Estimated by a model fitted to DFT

CdTe (space group F-43m), interstitial Ru atom in the 0 charge state, zinc-blende
functional: surrogate r2SCAN
hopping barrier for long-range diffusion: 0.77 eV

crystalline InGaZnO4, with Ga and Zn ordered in rows, interstitial O atom and Lu at a site normally held by Ga side by side
functional: surrogate HSE06
E_B (neutral): 0.31 eV

ZnSe (space group F-43m), zirconium migration by the interstitial mechanism, zinc-blende, charge 0
functional: surrogate r2SCAN
migration energy: 1.25 eV

monoclinic ZrO2, N on O's site next to O on Zr's site
functional: ML-predicted HSE06
fixed-charge binding energy for N_O(+1) + O_Zr(0) → N_O–O_Zr(+1): 2.47 eV

hexagonal La2O3, C on La's site next to interstitial O
functional: ML-HSE06
remark: shallow levels aren't counted
transition level above valence band (-5/-7): 4.69 eV

wurtzite GaN, Cd_Ga-Hf_Ga pair
functional: estimated HSE06
binding energy when E_F lies at the valence band's top: 0.16 eV

α-quartz SiO2 (space group P3221), single Li atom replacing Si directly beside substitutional P on the Si site
functional: ML-estimated HSE06
remark: shallow levels aren't counted
transition level above valence band (+1/0): 1.4 eV

o-HfO2 (space group Pca21), 1NN complex of an extra Ni atom between lattice sites with a vacancy on the O sublattice
functional: ML-HSE06
remark: shallow levels aren't counted
energy of the -1/-2 transition above the valence band top: 5.2 eV

tungstenite (WS2) (space group P63/mmc), Sb_W-Ti_W pair
functional: ML-estimated HSE06
remark: shallow levels aren't counted
position of the -1/-2 level above the VBM: 0.64 eV

alpha-Al2O3 (space group R-3c), Be_Al-F_O pair
functional: ML-estimated HSE06
association energy for Be_Al(-1) + F_O(-1) → Be_Al–F_O(-2): 0.14 eV

4H-SiC, Al at a C site next to N replacing a C atom
functional: estimated HSE06
remark: shallow levels aren't counted
energy of the +2/+1 transition above the valence band top: 0.42 eV

bixbyite In2O3 (space group Ia-3), Cr_i defect immediately neighbouring C substituting for O
functional: ML-predicted HSE06
energy gain upon C_O(+4) + Cr_i(+1) → C_O–Cr_i(+5): -0.85 eV

diamond cubic Si (space group Fd-3m), La substituting for Si in the first coordination shell of interstitial Na
functional: ML-estimated HSE06
remark: shallow levels aren't counted
thermodynamic +1/0 level above the valence band: 0.37 eV

aluminum nitride, pair made of a sulfur atom occupying a nitrogen lattice site and a vanadium interstitial defect
functional: surrogate HSE06 hybrid DFT
pair binding energy (> 0 is attractive) for S<sub>N</sub><sup>×</sup> + vanadium<sub>i</sub>′ → (S<sub>N</sub>-vanadium<sub>i</sub>)′: 0.88 eV

Ge, Co_Ge–V_Ge pair in charge state +2, diamond-cubic
functional: estimated r2SCAN
diffusion barrier: 0.99 eV

wurtzite ZnO, Cl_O-Mg_Zn pair
functional: ML-HSE06
energy gain upon Cl_O(+1) + Mg_Zn(0) → Cl_O–Mg_Zn(+1): -0.11 eV

litharge-type SnO, interstitial Fe carrying total charge +3
functional: surrogate HSE06
activation energy for migration: 0.73 eV

fluorite CaF2, nearest-neighbor pair of a Mn interstitial and a F_i interstitial
functional: ML-estimated HSE06
charge-conserving binding energy for F_i(-1) + Mn_i(+3) → F_i–Mn_i(+2): 1.95 eV

zinc-blende GaAs (space group F-43m), substitutional barium on the gallium sublattice next to substitutional hafnium on the gallium sublattice
functional: estimated HSE06
remark: shallow levels aren't counted
energy of the +1/0 transition above the valence band top: 0.14 eV

h-BN, one H atom in an interstitial position directly beside Y occupying one B site
functional: ML-predicted HSE06
remark: shallow levels aren't counted
+1/-1 level relative to the VBM: 3.45 eV

ceria (CeO2) (space group Fm-3m), Si at a site normally held by Ce directly beside substitutional P on the O site
functional: ML-estimated HSE06
neutral binding energy: 1.58 eV

beta-Ga2O3 (space group C2/m), 1NN complex of Ca on the Ga sublattice with an empty O lattice site
functional: ML-HSE06
complex binding energy for total charge -1: 0.31 eV

MgO (space group Fm-3m), -1 state of vacancy-mediated La_Mg (V_Mg partner), rock-salt
functional: ML-estimated HSE06
rate-limiting migration barrier: 3.08 eV

TiO2 (space group I41/amd), migration of interstitial molybdenum, anatase, charge +3
functional: estimated r2SCAN
energy barrier for diffusion (excluding formation): 1.48 eV

Si2N2O (space group Cmc21), one Zn atom in place of a host Si atom immediately neighbouring the Zn-on-Si substitution
functional: estimated HSE06
binding energy (positive if they attract) (Zn_Si(-1) + Zn_Si(-1) → Zn_Si–Zn_Si(-2)): -0.02 eV

alpha-quartz GeO2 (space group P3121), Br on O's site next to Te on O's site
functional: ML-estimated HSE06
remark: shallow levels aren't counted
+4/+3 level relative to the VBM: 0.19 eV

rhombohedral LaAlO3, Mn_La-Sn_Al complex
functional: ML-HSE06
binding energy with the Fermi level at mid-gap: 0.35 eV

HfZrO4 (space group Pc), As on Zr's site next to interstitial Co, an ordered alloy
functional: ML-estimated HSE06
binding energy for all-neutral constituents: 1.95 eV

β-Si3N4, O at a site normally held by N in the first coordination shell of As on the N sublattice
functional: ML-HSE06
remark: shallow levels aren't counted
+2/+1 level relative to the VBM: 0.49 eV

hafnon (HfSiO4), nearest-neighbour pair of one Ga atom in place of a host O atom and Sb on the Hf sublattice
functional: surrogate HSE06
remark: shallow levels aren't counted
0/-1 level relative to the VBM: 4.6 eV

diamond, Ti atom at an interstitial site in the +1 charge state
functional: estimated r2SCAN
diffusion barrier: 1.87 eV

GaSb-I, Ga in place of one Sb atom next to interstitial K
functional: ML-predicted HSE06
equilibrium binding energy at the conduction band's bottom: 0.67 eV